# Approximate values from a learned model for known or invented materials

At the ML-r²SCAN+SOC level, KMg2F5 in Cmcm shows a valence-band spin-splitting strength α_v of 0.0000 eV Å.

At the ML-r²SCAN level, TiNiZn2 in F-43m, #216 shows an average interband dielectric loss factor ε″ over the 800–2500 nm band of 32.8.

According to ML-r²SCAN+rVV10, amorphous Sn46As35Si11Ge8 oxide (remark: a learned potential made the glass) has an average bond length d_avg of 1.914 Å.

According to ML-r²SCAN+U, KNiAsF6 in P3 has a separation between the lowest conduction band and the next one of the same spin of 0.14 eV.

According to ML-r²SCAN, stillwellite-type SrBPO5 has an ionic permittivity of 5.5.

According to ML-r²SCAN+rVV10, CuHg2InSe4 in I-4, #82 has an Im ε_inter at ħω = 1.5 eV of 5.26.

At the ML-r²SCAN level, Ba2ScO4 in I4/mmm, #139 shows a Debye temperature from the mean lattice vibrational frequency of 448 K.

According to ML-r²SCAN, Zr5Zn2Sb in I4/mcm, #140 (remark: probably metallic, and in good metals electrons carry most of the heat) has a κ_L,min of 0.779 W/(m K).